# ML estimates for known or invented materials (not first-principles results)

Crystal & Space group & Theory & Result \\
\hline
CdSi$_{16}$O$_{32}$ & P2/m & ML-DFT (r2SCAN) & widest phonon gap 154 cm-1 \\
La$_{4}$AuIn$_{3}$ & P4/mmm & ML-DFT (r2SCAN) & lowest plasma frequency 3.03 eV \\